Estimates, from a fitted model

# ML-estimated lattice part of the thermal conductivity [W/(m K)]; ML-estimated formation enthalpy [eV/at.]; ML-estimated total thermal conductivity [W m⁻¹ K⁻¹]; ML-estimated polycrystalline bulk modulus [GPa]; ML-estimated Debye temperature [K]
Al₃GeAsS₇: 3.24 -0.92 1.60 33.4 306
AgBTe₂ (space group I-42d, no. 122): 1.66 0.06 2.01 55 195
NiSbO: 6.7 -0.84 28.9 126 335
Cu3PS1.2Se2.8: 2.02 -0.25 1.51 78 280
NaFeSb: 2.84 -0.25 4.21 42.6 239
Eu2Ge5Ru3: 3.33 -0.60 5.4 99 275
TiCdPd₃SeO₅: 3.89 -1.35 2.27 120 317
NiTeSb: 3.40 -0.28 24.5 86 256
GaAs₀.₈₆Bi₀.₁₄: 9.2 -0.35 6.4 72 300
ErYSb (space group F-43m, no. 216): 4.34 -1.03 9.9 69 246
P₂S: 8.2 -0.21 8.1 11.9 237
Mn₇N₃: 14.6 -0.36 9.2 143 483
ZrTeS: 3.25 -1.40 3.45 35.1 218
Sr0.9024Ba0.0376Fe4Sb12.08 (space group Im-3): 1.72 -0.19 1.87 88 290
Y₀.₂₅Pr₀.₇₅N: 5.2 -1.69 3.20 144 425
RuGe₀.₁₉Sb₂Te₀.₈₁: 1.31 -0.29 2.01 83 249
PrZnSiAs3: 3.08 -0.69 2.13 70 297
Yb3ZrGa12RhGe: 2.09 -0.55 14.7 85 281
SnO0.47Se0.53 (space group Fm-3m): 1.59 -0.83 1.48 44.0 201
EuMg2Ge2: 3.76 -0.59 3.40 48.1 304
ScBOs: 17.9 -0.69 18.5 227 418
B3Ru: 45.1 -0.25 58 274 795
MgBi4S7: 1.11 -0.52 0.86 49.0 214
Y₂MgNi₂ (space group P4/mbm, no. 127): 3.71 -0.34 17.7 67 278
Sr5FeAgSe3S4: 1.26 -1.79 1.03 51 248
VCoN: 19.6 -0.70 11.7 263 618
Sc₂GeS₄: 2.44 -1.61 1.87 66 360
Sn0.404Ge0.606Te (space group R3m): 1.20 -0.27 1.01 33.4 179
Sr₀.₈₉₃Ba₀.₀₄₇Os₄Sb₁₂.₀₈: 1.85 -0.22 2.10 107 262
YSnHg₂: 1.87 -0.52 27.2 64 174
K11Ga6Bi9: 0.74 -0.41 1.10 20.6 145
Rh₃S: 3.09 -0.23 9.5 202 326